ScCo<sub>4</sub>As<sub>12</sub> (Im-3) by ML-r2SCAN => bulk modulus 126 GPa
Sn7Se2 (P21/c) by ML-r2SCAN => bulk modulus 31.3 GPa